Surrogate-model predictions

Task: estimate the ML-estimated DFT-HSE06 result for Cd on Hf's site next to Sc on Hf's site in HfO2 (Pca21).
Answer: binding energy of the complex ((Cd_Hf–Sc_Hf)^0 formed from Cd_Hf^0 + Sc_Hf^0, > 0 is attractive) 0.73 eV

Task: estimate the ML-predicted DFT-HSE06 result for Be on Cu's site next to interstitial Co in Cu2O (Pn-3m) (remark: shallow levels aren't counted).
Answer: (+/2+) CTL above the VBM 0.66 eV

Task: estimate the estimated DFT-HSE06 result for migration of the Au interstitial in CdTe (charge state -1).
Answer: migration barrier 0.79 eV

Task: estimate the ML-DFT-r2SCAN result for As migration by the interstitial mechanism in LiTaO3 (R3c) (rhombohedral, charge +3).
Answer: migration barrier 1.72 eV